Learned estimates of DFT results for real and hypothetical materials (not simulated directly)

Task: estimate the ML model of a dielectric-dependent hybrid + SOC result for the PbSnO3/CaxBa1−xZrO3 (x = 0.5) interface on LaYO3(001) (remark: this method failed a lab check).
Answer: conduction band discontinuity ΔE_c (positive if higher in Ca0.5Ba0.5ZrO3) 1.85 eV

Q: What does ML-r2SCAN+rVV10 give for non-crystalline (Al0.28La0.29In0.26Y0.17)2O3 (remark: a learned potential made the glass)?
A: The E is 99 GPa.

Q: What does ML-r2SCAN give for KCrTeS6 (space group P312)?
A: The CBM effective mass is 2.44 mₑ.

Q: What does ML-r2SCAN+rVV10 give for a (10-1)-oriented KGd3S5 surface (space group C2/m, No. 12)?
A: The surface energy γ is 0.60 J/m2.

Q: What does ML-r2SCAN give for CuFe4AlAs8 (space group P1, No. 1)?
A: The modulus of elasticity in shear is 87 GPa.

Q: What does ML-r2SCAN+rVV10 give for hexagonal MoTe2(0001) covered by Nb(110) (remark: this method failed a lab check)?
A: The W_sep is 1.46 J/m2.

Task: estimate the ML-r2SCAN+rVV10 result for non-crystalline Ta-Zn-Ca-O (cation ratio Ta:Zn:Ca = 64:25:11) (remark: a learned potential made the glass).
Answer: E 92 GPa

Q: What does ML-r2SCAN give for BaCa2MgNi (space group P4/mmm, No. 123)?
A: The plasma energy is 2.93 eV.

Task: estimate the ML-r2SCAN+rVV10 result for Zr2Se3Al3 (space group Pm, No. 6).
Answer: modulus of elasticity in shear 45.5 GPa

Q: What does ML-r2SCAN give for Cu2Ir3P2 (space group R3m, No. 160)?
A: The predicted electronic band gap is 0.00 eV.

Q: What does ML-r2SCAN+rVV10 give for the (100) surface of K2Hg3Ge2S8 (space group C2)?
A: The ionisation energy is 5.95 eV.

Task: estimate the ML-r2SCAN result for La3AuN4 (space group C2, No. 5).
Answer: bulk modulus B 116 GPa

Task: estimate the ML-r2SCAN+rVV10 result for TiN(100) covered by TiSi2(010) [Cmcm] (remark: this method failed a lab check).
Answer: W_sep 2.01 J/m2

Task: estimate the ML-r2SCAN result for ReSi on diamond(001).
Answer: interfacial energy 4.04 J/m2

Q: What does ML-HSE06 give for BeGa2Te2 (space group I-4m2)?
A: The high-frequency dielectric constant is 11.3.

Task: estimate the ML-r2SCAN result for ScNi12 (space group Im-3, No. 204).
Answer: plasma energy 3.87 eV

Task: estimate the ML-r2SCAN+rVV10 with HSE06 band edges result for Pb(111) on a rutile-structured ZnF2(110) substrate.
Answer: n-type Schottky barrier height 0.63 eV

Task: estimate the ML-r2SCAN+rVV10 with HSE06 band edges result for S on Sr's site in Sr9As4S15 (space group R3m) (remark: further charges may be stable).
Answer: acceptor ionization energy (0/-1) 1.43 eV

Task: estimate the ML-PBEsol result for Sc3ZrZn8 (space group P3m1, No. 156).
Answer: predicted electronic band gap 0.00 eV

Task: estimate the ML-r2SCAN+rVV10 result for Sr(001) on a W-terminated CuAl2-structured W2B(001) substrate (remark: this method failed a lab check).
Answer: W_sep 1.93 J/m2

Task: estimate the ML-r2SCAN+rVV10 with HSE06 band edges result for BeSe(100) grown on V2Se9(110).
Answer: valence band discontinuity ΔE_v (positive if higher in BeSe) -0.11 eV

Task: estimate the ML-r2SCAN+rVV10 with HSE06 band edges result for the Cd(0001)/ML Bi2Te3 contact (remark: this method failed a lab check).
Answer: n-type Schottky barrier height -0.80 eV

Q: What does ML-r2SCAN+rVV10 give for Co2Te3 (space group P3m1, No. 156)?
A: The enthalpy of formation is -0.09 eV/atom.

Task: estimate the ML-r2SCAN+rVV10 result for bilayer InSiS3 (remark: this method failed a lab check).
Answer: work of separation W_sep 0.242 J/m2